Machine-learning estimates, not calculations

Task: estimate the estimated r²SCAN+rVV10 result for Im-3m W(110) on P2/c Lu2WO6(001) (remark: this method failed a lab check: work of separation).
Answer: work of separation (WoS) 2.54 J m-2